Machine-learning estimates for real and hypothetical materials (not simulated directly)

Calculations on GaYS<sub>3</sub> [P2<sub>1</sub>/c] with ML-r2SCAN yield a mass density of 3.73 g/cm^3.

With ML-r2SCAN, we obtain for Ca2Co2AlC [Immm] a mass density of 3.69 g/cm^3.